a-ZnCaOxNy (Zn:Ca = 67:33, O:N = 29:71) by ML-r2SCAN (remark: a learned potential made the glass) -> zero-frequency dielectric constant 14.6
a-WBOxNy (W:B = 74:26, O:N = 94:6) by ML-r2SCAN (remark: a learned potential made the glass) -> zero-frequency dielectric constant 10.0
a-Sn₀.₄In₀.₁₉Se₀.₄₁ by ML-r2SCAN (remark: a learned potential made the glass) -> zero-frequency dielectric constant 32.7
amorphous Al60Ti23Sr9Hf8 oxide by ML-r2SCAN (remark: a learned potential made the glass) -> zero-frequency dielectric constant 13.0
a-La₀.₃₂Se₀.₆₃S₀.₀₅ by ML-r2SCAN (remark: a learned potential made the glass) -> zero-frequency dielectric constant 23.2
amorphous Si66Ti30Zr4 oxide by ML-r2SCAN (remark: a learned potential made the glass) -> zero-frequency dielectric constant 6.68
amorphous Si74Al26 oxynitride with 15% N by ML-r2SCAN (remark: a learned potential made the glass) -> zero-frequency dielectric constant 5.32
a-As₀.₅₅Te₀.₁₈Se₀.₂₇ by ML-r2SCAN (remark: a learned potential made the glass) -> zero-frequency dielectric constant 15.8
amorphous Si82Ti11Sb7 oxide by ML-r2SCAN (remark: a learned potential made the glass) -> zero-frequency dielectric constant 4.73
a-Si₀.₁As₀.₀₈Se₀.₈₂ by ML-r2SCAN (remark: a learned potential made the glass) -> zero-frequency dielectric constant 7.7
amorphous Nb60Ti40 oxide by ML-r2SCAN (remark: a learned potential made the glass) -> zero-frequency dielectric constant 27.2
a-As₀.₃₇Te₀.₄₃Se₀.₂ by ML-r2SCAN (remark: a learned potential made the glass) -> zero-frequency dielectric constant 21.2
a-Ge₀.₃₅Sb₀.₁₂S₀.₅₃ by ML-r2SCAN (remark: a learned potential made the glass) -> zero-frequency dielectric constant 16.1
amorphous Si23Ge13Te49S15 by ML-r2SCAN (remark: a learned potential made the glass) -> zero-frequency dielectric constant 11.3
a-Mg₀.₂₅In₀.₀₃Ge₀.₄₈Se₀.₂₄ by ML-r2SCAN (remark: a learned potential made the glass) -> zero-frequency dielectric constant 18.6
a-B₀.₅₆Mg₀.₃₁Zr₀.₁P₀.₀₃O₁.₄₂₅ by ML-r2SCAN (remark: a learned potential made the glass) -> zero-frequency dielectric constant 7.28
amorphous Si60Hf40 oxynitride with 20% N by ML-r2SCAN (remark: a learned potential made the glass) -> zero-frequency dielectric constant 9.6
a-Ge₀.₄₁Si₀.₄Ca₀.₁₃B₀.₀₆O₁.₈₄ by ML-r2SCAN (remark: a learned potential made the glass) -> zero-frequency dielectric constant 6.00
amorphous B54Ti22Ge19P5 oxide by ML-r2SCAN (remark: a learned potential made the glass) -> zero-frequency dielectric constant 6.36
amorphous Ta70Lu30 oxide by ML-r2SCAN (remark: a learned potential made the glass) -> zero-frequency dielectric constant 16.9
amorphous Ta50Sc45Bi5 oxide by ML-r2SCAN (remark: a learned potential made the glass) -> zero-frequency dielectric constant 20.6
a-Al₀.₇₉In₀.₁₁Ge₀.₁O₁.₅₅ by ML-r2SCAN (remark: a learned potential made the glass) -> zero-frequency dielectric constant 9.5
a-W₀.₂₄Sb₀.₁₁S₀.₆₅ by ML-r2SCAN (remark: a learned potential made the glass) -> zero-frequency dielectric constant 13.2
a-Sn₀.₅₈In₀.₃₂Ga₀.₁O₁.₇₉ by ML-r2SCAN (remark: a learned potential made the glass) -> zero-frequency dielectric constant 14.9